Machine-learning estimates, not calculations

{"formula": "zinc(II) oxide", "case": "nearest-neighbor Si_O–P_Zn pair", "xc": "surrogate HSE06 hybrid DFT", "pairing energy ((P_Zn–Si_O)³⁺ from P_Zn³⁺ + Si_O⁰, energy released on pairing) [eV]": 1.05}
{"formula": "magnesia", "case": "nearest-neighbor Sn_Mg–B_Mg pair", "xc": "surrogate HSE06 hybrid DFT", "remark": "shallow levels aren't counted", "(0/-) acceptor level above the valence band [eV]": 5.99}